Estimated by a model fitted to DFT

According to ML-predicted r²SCAN+rVV10, Pm-3m HfIr3(100) on Cmcm Sr3Sn2O7(100) (remark: this method failed a lab check: work of separation) has a work of separation of 2.41 J/m^2. At the ML-predicted r²SCAN+rVV10 level, hexagonal SrPd5(10-10)/hexagonal Pr(0001) shows a work of separation of 3.74 J/m^2.